Machine-learning estimates, not calculations

When I4/mcm Co2B(110) on P6/mmm YCu5(10-10) is calculated with ML-r2SCAN+rVV10, the work of separation is 3.67 J/m².
We ran ML-r2SCAN+rVV10 on Ca2AsI (0001) [R-3m] with an Au2O3 (100) [Fdd2] overlayer and found that its work of separation is 0.35 J/m².
We ran ML-r2SCAN+rVV10 on I4/m Nb5Te4(100) on Fd-3m Si(111) (remark: this method failed a lab check: work of separation) and found that its work of separation is 1.08 J/m².
We ran ML-r2SCAN+rVV10 on MgPd (110) [Pm-3m] with a Ni3P (110) [I-4] overlayer and found that its work of separation is 2.52 J/m².
We ran ML-r2SCAN+rVV10 on Pm-3m FeCo(110) on P42/mnm GeO2(101) (remark: this method failed a lab check: work of separation) and found that its work of separation is 2.34 J/m².
When CoAl (110) on Ru-terminated caesium chloride-structured RuSi (111) is calculated with ML-r2SCAN+rVV10 (remark: this method has passed no lab check, and failed one on pairs that react), the work of separation is 3.58 J/m².
We ran ML-r2SCAN+rVV10 on R-3m Ti8C5(0001) on Fm-3m Ag(100) and found that its work of separation is 3.29 J/m².
When Pd2Ge (11-21) [P-62m] with a Cd (10-11) [P6_3/mmc] overlayer is calculated with ML-r2SCAN+rVV10, the work of separation is 2.08 J/m².
When InN (11-20) [P6_3mc] with a Sr2TiO4 (110) [I4/mmm] overlayer is calculated with ML-r2SCAN+rVV10, the work of separation is 1 J/m².
When HfW2 (111) [Fd-3m] with a Pm (0001) [P6_3/mmc] overlayer is calculated with ML-r2SCAN+rVV10, the work of separation is 3.6 J/m².
We ran ML-r2SCAN+rVV10 on MgGeO3 (110) [C2/c] with a NdCd (110) [Pm-3m] overlayer (remark: this method failed a lab check: work of separation) and found that its work of separation is 1.45 J/m².
We ran ML-r2SCAN+rVV10 on HfW2 (111) [Fd-3m] with a NbTe4 (111) [P4/mcc] overlayer and found that its work of separation is 3.29 J/m².
We ran ML-r2SCAN+rVV10 on V3B2 (100) [P4/mbm] with an Y3Ge4 (001) [Cmcm] overlayer and found that its work of separation is 3.24 J/m².
When SrHCl (001) [P4/nmm] with an AlGaAs2 (100) [P-4m2] [zincblende (110)] overlayer is calculated with ML-r2SCAN+rVV10, the work of separation is 0.2 J/m².
We ran ML-r2SCAN+rVV10 on Dy (10-10) [P6_3/mmc] with a Na (100) [Im-3m] overlayer and found that its work of separation is 0.84 J/m².
When PtSi (100) [Pnma] with a WSi2 (110) [I4/mmm] overlayer is calculated with ML-r2SCAN+rVV10, the work of separation is 3.03 J/m².
When La (001) on Sr-terminated orthorhombic perovskite-structured SrZrO3 (101) is calculated with ML-r2SCAN+rVV10 (remark: this method failed a lab check: a work of adhesion's change between two substrates), the work of separation is 1.04 J/m².
We ran ML-r2SCAN+rVV10 on NbB2 (10-11) [P6/mmm] with a RuAl (110) [Pm-3m] overlayer and found that its work of separation is 4.28 J/m².
When CdS (111)A [F-43m] with a ZrTe2 (0001) [P-3m1] overlayer is calculated with ML-r2SCAN+rVV10 (remark: this method failed a lab check: work of separation), the work of separation is 0.4 J/m².
When SmRh (100) [Pm-3m] with a Mo2N (001) [I4_1/amd] overlayer is calculated with ML-r2SCAN+rVV10, the work of separation is 3.79 J/m².
When ScSi (111) [Cmcm] with a Cr2AlC (10-10) [P6_3/mmc] overlayer is calculated with ML-r2SCAN+rVV10, the work of separation is 2.08 J/m².
When SnSe (100) [Pnma] with an Ag (111) [Fm-3m] overlayer is calculated with ML-r2SCAN+rVV10 (remark: this method failed a lab check: work of separation), the work of separation is 0.87 J/m².
We ran ML-r2SCAN+rVV10 on Os (0001) on CrB-structured TaB (111) (remark: this method has passed no lab check, and failed one on pairs that react) and found that its work of separation is 5.45 J/m².
We ran ML-r2SCAN+rVV10 on BaNbO3 (100) [Pm-3m] with an Y2C3 (100) [I-43d] overlayer and found that its work of separation is 2.09 J/m².